formula  space group  system  method  remark  result
CaAu4Sb2  P4/n  -  ML-PBEsol+SOC  -  electrical resistivity at 300 K 58 μΩ cm
(010)-oriented In1 K1 O2 surface  Cc  -  ML-r2SCAN meta-GGA  -  ionization potential 4.22 eV
amorphous Co49Si36B15 oxynitride with 10% N  -  -  ML-r2SCAN meta-GGA  a learned potential made the glass  dielectric constant κ (static) 7.32
strontium gallate (SrGa₂O₄)  Pnma  -  ML-G0W0 with spin-orbit coupling  -  predicted E_gap 5.26 eV
TaIr₃/3C-SiC (001)  -  -  ML-r2SCAN meta-GGA  -  interfacial energy σ 1.98 J m-2
Ba4Mn2Ta2O11  P42/mmc  (100) surface  ML-r2SCAN meta-GGA  -  surface energy σ 1.05 J m-2
BaAu2GeTe3S  Cm  -  ML-r²SCAN+rVV10  without LO-TO splitting  top zone-centre optical mode 347 cm⁻¹
a-SiO₂/a-HfO₂ interface with U–La oxide interlayer (cation ratio 75:25)  -  -  ML-r2SCAN meta-GGA  a learned potential made the glass; this method failed a lab check; the HfO2 is largely crystalline  Vth shift -0.266 V
F6 Fr1 Rh1 Tl1  P312  -  ML-r2SCAN meta-GGA  -  effective mass (holes) 19.7 mₑ
Ni1 O4 Pd1 Sr1  Imma  -  ML-r²SCAN+U and HSE06  -  low-frequency dielectric constant 10.5
Fe(110) on LaOBr(001) (matlockite structure)  -  -  ML-r²SCAN+rVV10 with HSE06 band edges  -  Schottky barrier Φn 1.29 eV
Er₅Ga₃/GaN (101̄0)  -  -  ML-r2SCAN meta-GGA  -  interfacial energy σ -0.47 J m-2
Ca1 N2 Zr1  P4/nmm  -  ML-HSEsol  -  low-frequency dielectric constant 26.7
(011)-oriented Cd2 Ga1 Li3 Lu2 S8 surface  Pm  -  ML-r2SCAN meta-GGA  -  surface energy σ 0.50 J m-2
stillwellite-type calcium borophosphate  -  -  ML-HSE06 hybrid DFT  -  electronic dielectric constant 2.68
Ti2S3  Cc  -  ML-r2SCAN meta-GGA  -  B0 80 GPa